Output of a DFT surrogate for real and hypothetical materials:

Mg₂PdGa₂ (I4₁/amd, No. 141) | ML-DFT (r2SCAN) | imaginary part of the dielectric function at 633 nm: 15.0
HfPd₅Si₂ (I4/mmm, No. 139) | ML-DFT (r2SCAN) | imaginary part of the dielectric function at 633 nm: 22.3